Surrogate-model predictions

compound  theory  work of separation [J/m²]
Pa-3 PdSb2(111) on P4/mmm CoPt(101)  ML-r²SCAN+rVV10  2.48